Task: estimate the ML-hybrid DFT (HSE06) result for rhombohedral TiPb4Ge3O12 in R-3m.
Answer: estimated band gap 3.29 eV

Q: What does ML-hybrid DFT (HSE06) give for triclinic Sr8BaAs6 in P-1?
A: The estimated band gap is 1.44 eV.

Q: What does ML-evGW0 give for rhombohedral La4Ca3O9 in R3?
A: The estimated band gap is 5.85 eV.

Q: What does ML-hybrid DFT (HSE06) give for orthorhombic PdBa3Ge2 in Pnma?
A: The estimated band gap is 0.00 eV.

Task: estimate the ML-hybrid DFT (HSE06) result for FeTh3I3 in P21/m.
Answer: estimated band gap 0.00 eV

Q: What does ML-hybrid DFT (HSE06) give for trigonal Cu4SrRa7O12 in P3?
A: The estimated band gap is 2.56 eV.

Task: estimate the ML-hybrid DFT (HSE06) result for orthorhombic Ga2AgIr8Zr9Ge7 in Imm2.
Answer: estimated band gap 0.00 eV

Q: What does ML-hybrid DFT (HSE06) give for monoclinic HfTl2Br4Cl2 in C2/m?
A: The estimated band gap is 4.10 eV.